Source of all values: a machine-learned model estimating the named method's output, not calculations or measurements. Some random noise has been added.

The bulk-to-interface segregation energy that estimated DFT-r2SCAN assigns to an interface between a-Ta<sub>0.6</sub>Si<sub>0.4</sub>O<sub>2.3</sub> and silicon(100) containing the Mn_i defect (remark: an idealized interface; a learned potential made the glass) is -0.3 eV.
Method: estimated DFT-HSE06; property: pair binding energy (positive = bound) for neutral pair from neutral constituents; structure: the cadmium-cobalt pair (Cd_Al–Co_Al) in theta-aluminum oxide; value: about 1.2 eV.
Applied to Al at an interstitial site sitting between the europium film and the germanium(100) surface (remark: an idealized interface), estimated DFT-r2SCAN gives the bulk-to-interface segregation energy as -3.48 eV.
The value we adopt for the estimated DFT-r2SCAN bulk-to-interface segregation energy of a substitutional Sb atom at the buried interface of hafnium monosilicide-covered germanium(110) (remark: an idealized interface) is -1.21 eV.
If estimated DFT-r2SCAN is used for the interface between tin(100) and β-YF3-type yttrium fluoride (010) containing Mn at a dose of 1.4e15 cm^-2 (remark: not checked against measurements), the resulting relaxed adhesion energy (work per area to split the interface, minimized over which surface keeps the impurity) is 0.7 J/m^2.
With the estimated DFT-HSE06 functional, the pairing energy (positive means attraction) for neutral defects for Si incorporated on the Se sublattice next to Te incorporated on the Se sublattice in zinc(II) selenide (ZnSe) works out to 0.26 eV.
The estimated r²SCAN+rVV10 number for the relaxed separation work of osmium(0001) bonded to Pt-terminated delafossite-type PtCoO<sub>2</sub>(0001) with N at a dose of 1.0e15 cm^-2 in between (remark: this method has passed no lab check, and failed one on pairs that react) is about 4.15 J/m^2.
For gold(111) on rutile-type tin dioxide (110) with 14.0 B atoms per square nanometre trapped beneath the film (remark: this method failed a lab check: a work of adhesion's change between two substrates), the estimated r²SCAN+rVV10 work of separation (relaxed, with the impurity staying on whichever surface gives the lower energy) is about 2.2 J/m^2.
